Rough figures, taken from calculations and perturbed at random

[approximate HSE06] rhombohedral LaAlO3 (R-3c), Ca_La substitutional defect immediately neighbouring the Sr_La substitutional defect: transition level above valence band (+1/0) = 0.06 eV
[approximate HSE06] monoclinic HfO2, Lu on the Hf sublattice and Ba substituting for Hf on neighbouring sites (remark: the host may rearrange around Ba_Hf–Lu_Hf(0); the host may rearrange around Ba_Hf–Lu_Hf(-1)): 0/-1 charge-state transition energy above the VBM = 0.98 eV
[approximate HSE06] MgO (Fm-3m), nearest-neighbour pair of B on the Mg sublattice and the O monovacancy (remark: B_Mg–v_O can rearrange into a lower defect): ε(+3/+2) above the valence band maximum = 2.45 eV
[approximate HSE06] h-BN (P63/mmc), C replacing a B atom paired with a V_N vacancy (remark: C_B–v_N can rearrange into a lower defect): thermodynamic +1/0 level above the valence band = 2.58 eV
[approximate HSE06] monoclinic ZrO2, 1NN complex of a single Cl atom replacing O with the Sc-on-Zr substitution: transition level above valence band (+2/0) = 0.52 eV
[approximate HSE06] α-Al2O3, Ga on Al's site next to a vacancy of Al (remark: Ga_Al–v_Al can rearrange into a lower defect): transition level above valence band (0/-1) = 1.25 eV
[approximate HSE06] β-Ga2O3, S_O-V_Ga complex (remark: S_O–v_Ga can rearrange into a lower defect): 0/-1 thermodynamic level (from VBM) = 3.38 eV
[approximate HSE06] wurtzite BeO (P63mc), Li at a site normally held by Be and the V_Be defect side by side (remark: Li_Be–v_Be can rearrange into a lower defect): energy of the 0/-1 transition above the valence band top = 1.38 eV
[approximate HSE06] wurtzite AlN, Ge_Al-V_N complex: (+3/+2) level measured from the valence band maximum = -0.33 eV
[approximate hybrid DFT (HSE06)] 4H-CSi, Ge dopant on a Si site paired with a vanadium dopant on a Si site: (+/0) defect level above the top of the valence band = 1.51 eV
[approximate HSE06] c-In2O3, nearest-neighbor pair of a Si_In substitution and a Mo_In substitution: +4/+3 thermodynamic level (from VBM) = 1.86 eV
[approximate HSE06] wurtzite GaN (P63mc), Al_Ga-Li_Ga complex: -1/-2 charge-state transition energy above the VBM = 1.11 eV